These calculated values have been blurred a little, so none is exact

Crystal & Space group & System & Functional & Remark & Result \\
\hline
aluminium nitride & - & Ca_Al–S_N & approximate DFT-HSE06 & - & pairing energy for (Ca_Al–S_N) (q = +2) from Ca_Al (q = +1) + S_N (q = +1) (isolated defects minus complex) 0 eV \\
monoclinic ordered Hf0.5Zr0.5O2 & #7 & Al_Zr–Ta_Hf, long-range-ordered alloy & approximate DFT-HSE06 & - & pairing energy for (Al_Zr–Ta_Hf) (q = -1) from Al_Zr (q = -1) + Ta_Hf (q = 0) (isolated defects minus complex) -0.23 eV \\
indium monophosphide & - & C_P–V_In & approximate DFT-HSE06 & C_P–v_In(0) can rearrange into a lower defect; C_P–v_In can rearrange into a lower defect; v_In(0) can rearrange into a lower defect; the host may rearrange around v_In(0); v_In can rearrange into a lower defect & pairing energy for neutral pair from neutral constituents (isolated defects minus complex) 2.1 eV \\
sapphire (aluminum(III) oxide) & - & Ga_Al–Ti_Al & approximate DFT-HSE06 & - & pairing energy for (Ga_Al–Ti_Al) (q = 0) from Ga_Al (q = 0) + Ti_Al (q = 0) (isolated defects minus complex) 0.35 eV \\
magnesium monoxide & - & Ti_Mg–H_i & approximate DFT-HSE06 & - & pairing energy for (Ti_Mg–H_i) (q = +1) from Ti_Mg (q = 0) + H_i (q = +1) (isolated defects minus complex) 1.16 eV \\
rutile germanium(IV) oxide & #136 & Ga_Ge–V_O & approximate DFT-HSE06 & - & pairing energy for (Ga_Ge–V_O) (q = +1) from Ga_Ge (q = -1) + V_O (q = +2) (isolated defects minus complex) 1.08 eV \\
elemental silicon & - & C_Si–In_Si & approximate DFT-HSE06 & - & pairing energy for (C_Si–In_Si) (q = 0) from C_Si (q = 0) + In_Si (q = 0) (isolated defects minus complex) 1.32 eV \\
alpha-quartz silicon(IV) oxide & - & C_Si–C_Si & approximate DFT-HSE06 & - & pairing energy for (C_Si–C_Si) (q = +1) from C_Si (q = 0) + C_Si (q = +1) (isolated defects minus complex) 0.83 eV \\
zinc monoselenide & - & Cl_Se–In_Zn & approximate DFT-HSE06 & - & pairing energy for (Cl_Se–In_Zn) (q = 0) from Cl_Se (q = +1) + In_Zn (q = +1) + 2 e⁻ (isolated defects minus complex) 0.87 eV \\
monoclinic HfO2 & P21/c & La on Hf's site next to interstitial Li & approximate DFT-HSE06 & some electrons of La_Hf–Li_i(-2) may be the host's own; some electrons of Li_i(-1) may be the host's own & pairing energy for (La_Hf–Li_i) (q = -2) from La_Hf (q = -1) + Li_i (q = -1) (isolated defects minus complex) -0.27 eV \\
rhombohedral perovskite lanthanum aluminium oxide & - & N_O–V_O & approximate DFT-HSE06 & - & pairing energy for neutral pair from neutral constituents (isolated defects minus complex) 2.31 eV \\
gallium mononitride & - & Fe_Ga–In_Ga & approximate DFT-HSE06 & - & pairing energy for (Fe_Ga–In_Ga) (q = 0) from Fe_Ga (q = 0) + In_Ga (q = 0) (isolated defects minus complex) 0 eV \\
bixbyite In2O3 & Ia-3 & Hf on In's site next to N on O's site & approximate DFT-HSE06 & - & pairing energy for (Hf_In–N_O) (q = +1) from Hf_In (q = +1) + N_O (q = 0) (isolated defects minus complex) -0.03 eV \\
CuAu-I ordered InGaAs2 & P-4m2 & Si on Ga's site next to Sn on In's site, an ordered alloy & approximate DFT-HSE06 & - & pairing energy for neutral pair from neutral constituents (isolated defects minus complex) -0.3 eV \\
InGaZnO4 & P2/m & Al on Ga's site next to interstitial O, an ordered alloy & approximate DFT-HSE06 & - & pairing energy for (Al_Ga–O_i) (q = -2) from Al_Ga (q = 0) + O_i (q = -2) (isolated defects minus complex) 0.09 eV \\
A-type lanthanum sesquioxide & - & Ge_La–Si_La & approximate DFT-HSE06 & - & pairing energy for (Ge_La–Si_La) (q = +2) from Ge_La (q = +1) + Si_La (q = +1) (isolated defects minus complex) 0.08 eV \\
germanium & - & As_Ge–V_Ge & approximate DFT-HSE06 & - & pairing energy for (As_Ge–V_Ge) (q = 0) from As_Ge (q = +1) + V_Ge (q = -1) (isolated defects minus complex) 0.7 eV \\
baddeleyite (zirconium(IV) oxide) & - & F_O–La_Zr & approximate DFT-HSE06 & the host may rearrange around F_O–La_Zr(+2); the host may rearrange around La_Zr(+2) & pairing energy for Fermi level at the host's own trapped hole's level (isolated defects minus complex) 0.13 eV \\
4H-SiC & P63mc & interstitial N next to interstitial O & approximate DFT-HSE06 & N_i–O_i can rearrange into a lower defect; the host may rearrange around N_i–O_i(+1); N_i can rearrange into a lower defect & pairing energy for (N_i–O_i) (q = +1) from N_i (q = +1) + O_i (q = 0) (isolated defects minus complex) 2.17 eV \\
wurtzite beryllium monoxide & - & V_Be–H_i & approximate DFT-HSE06 & - & pairing energy for neutral pair from neutral constituents (isolated defects minus complex) 6.62 eV \\
molybdenite (moly disulfide) & #194 & C_S–Ta_Mo & approximate DFT-HSE06 & - & pairing energy for neutral pair from neutral constituents (isolated defects minus complex) 0.57 eV \\
beta-gallium sesquioxide & - & Li_Ga–Zn_Ga & approximate DFT-HSE06 & - & pairing energy for (Li_Ga–Zn_Ga) (q = -2) from Li_Ga (q = -1) + Zn_Ga (q = -1) (isolated defects minus complex) -0.04 eV \\
gallium monophosphide & - & Mg_Ga–V_P & approximate DFT-HSE06 & v_P can rearrange into a lower defect & pairing energy for (Mg_Ga–V_P) (q = -1) from Mg_Ga (q = -1) + V_P (q = 0) (isolated defects minus complex) 1.05 eV \\
h-boron nitride & #194 & H_i–H_i & approximate DFT-HSE06 & - & pairing energy for neutral pair from neutral constituents (isolated defects minus complex) 4.38 eV \\